Estimates, from a fitted model

For each compound: ML-estimated lattice contribution to the thermal conductivity [W m⁻¹ K⁻¹]; ML-estimated melting temperature [kelvins]; ML-estimated bulk modulus K [GPa]
BiAgNa2S3, 0.64 940 32.1
SmMnGa2Co2, 5.7 1315 108
MgPAg, 1.78 1377 76
Cd2LaC4, 3.54 1293 63
Ba2DyAg2Sb3, 1.22 1542 47.1
SbO24I3, 2.10 397 17.5
MgZn2Sb2, 1.54 1052 48.4
orthorhombic YLiSrS3 [Cmcm], 2.98 1731 55
Sr5Si2Sb6, 1.06 1356 38.4
Eu0.95Mn3.84Ru0.16Sb12, 1.24 1055 63
Tl2BaTe2, 0.77 1153 24.5
CdZrNi2Sb2, 2.45 1332 98
Ba2Cd2O3, 1.60 1452 66
Ca3Sn2P4, 2.51 1442 54
Os4CeSi, 6.2 2345 226
Be2BaSb2, 4.69 1554 50.1
NiSb2Te, 2.63 993 65
GaGeTe3, 1.37 840 35.1
SnGeTe3, 0.85 788 28.3
ZrGe0.96SbIr0.04, 5.2 1683 107
Al2Mg5Ge6, 2.10 861 60
V0.86Fe0.6SbRu0.4, 7.0 1411 126
Eu3Si2As4, 2.43 1492 50
SiPt7 [Fm-3m], 2.23 1685 274
SiAlSe3, 4.01 1067 38.9
Cr2MnSr2As4, 2.86 1484 57
In6Mg3Si3As10P2, 7.4 1187 66
Lu0.63Sc0.37SnAu, 6.1 1577 96
Cu0.01Bi2Te2.9Se0.1, 0.81 844 35.0
Ba3Hf2Cd4GeS13, 0.92 1382 42.3
Na4Tl9P4Nb3S24, 0.53 894 23.9
In0.0285Pb0.9225Au2, 0.54 876 94